Formula  Symmetry  Functional  ρ_calc [g cm⁻³]
RbY2Th6Tl14Ge2  R-3m  ML-r2SCAN  10.8